Surrogate-model predictions

crystal & system & functional & remark & result \\
\hline
quartz-type GeO2 & Sc on Ge's site next to interstitial F & ML-estimated HSE06 & shallow levels aren't counted & transition level below conduction band (+1/0) 4.6 eV \\
cuprite (Cu2O) & nearest-neighbor pair of a Zr atom occupying a Cu site and Sr in place of one Cu atom & estimated HSE06 & shallow levels aren't counted & transition level below conduction band (+1/0) 0.62 eV \\
α-Al2O3 & interstitial Li next to a single Ge atom replacing Al & ML-predicted HSE06 & shallow levels aren't counted & energy of the 0/-1 transition below the conduction band bottom 1.01 eV \\
monoclinic HfO2 & Be on Hf's site next to Nb on Hf's site & estimated HSE06 & shallow levels aren't counted & distance of the -2/-3 level below the conduction band 0.73 eV \\